Formula; Functional; Mass per unit volume [g/cm^3]
amorphous Mg76Ta24 oxynitride with 23% N; an ML model of a learned potential; 4.86
(MgO)0.817(Y2O3)0.154(Al2O3)0.03 glass; an ML model of a learned potential; 3.71
(Y2O3)0.285(Ta2O5)0.254(SiO2)0.462 glass; an ML model of a learned potential; 5.31
(Ta2O5)0.291(SiO2)0.507(Al2O3)0.201 glass; an ML model of a learned potential; 4.29